Li2TiF6 (P21/c) by ML-r2SCAN+U → vibrational Helmholtz energy A_vib at 50 K 59.0 meV/atom
Pb4MgSeS4 (I4/m) by ML-r2SCAN+rVV10 → mass density 7.02 g cm⁻³
Ti5GaSb2 (I4/mcm) by ML-r²SCAN → ρλ along the most favorable axis 12.9 ×10⁻¹⁶ Ω m²
Y3Ga4Ni2Ge6 (P3m1) by ML-r²SCAN → wavelength of the reflectance dip 498 nm
ZrTi3Si3Ni15Ir (P4/mmm) by ML-r²SCAN → current spin polarization 6 %
Rb2NaGdH6 (Fm-3m) by ML-r2SCAN shifted to the HSE06 gap with spin–orbit coupling → n(589 nm) 1.82
HfCu3Al2 (P-3m1) by ML-r²SCAN → ε″ (interband, 1.25 eV) 28.7
Ta3Te2 (I4/mmm) by ML-r2SCAN+rVV10 → zero-point energy (ZPE) 24.3 meV/atom
HfSnSi (P-6m2) by ML-r²SCAN → maximum plasma frequency 6.28 eV
Sr12Ti8O27 (P-1) by ML-r2SCAN+U shifted to the HSE06 gap → refractive index extrapolated to infinite wavelength 2.53
gillespite-type SrCrSi4O10 by ML-r2SCAN+U → energy span of the magnon dispersion 0.26 meV
PrMgIn (P-62m) by ML-r²SCAN (remark: 4f moments left out) → net magnetization 0.000 μB per atom
Ti2VPd5 (Ibam) by ML-r²SCAN → net magnetization 0.000 μB per atom
La4Bi2O9 (P1) by ML-r²SCAN → ΣI_IR 13278 km/mol
MgGeO3 (R-3), nitrogen replacing oxygen, growth conditions most conducive to defect formation by ML-r2SCAN with HSE06 band edges (remark: further charges may be stable) → charge-state 0 formation energy (E_F at the VB maximum) 3.06 eV
C2/m Pt3Si(110) on R-3m RbLaO2(0001) by ML-r2SCAN+rVV10 → closest atomic contact across the interface 3.36 Å